ML-r²SCAN+rVV10 with HSE06 band edges gives tetragonal SnO<sub>2</sub>(100) covered by cubic NbRh<sub>3</sub>(100) (remark: this method failed a lab check) an n-type Schottky barrier height of -0.24 eV.